Values estimated by a neural network for known or invented materials (not simulated directly).

amorphous Ge32As20Te48; ML-r2SCAN+rVV10 (remark: a learned potential made the glass); Young's modulus 24.8 GPa
As52Se17Te31 glass; ML-r2SCAN+rVV10 (remark: a learned potential made the glass); Young's modulus 19.0 GPa
72Ta2O5-28La2O3 glass (mol%); ML-r2SCAN+rVV10 (remark: a learned potential made the glass); Young's modulus 86 GPa
52.4WO3-42.9TiO2-4.7Ta2O5 glass (mol%); ML-r2SCAN+rVV10 (remark: a learned potential made the glass); Young's modulus 56 GPa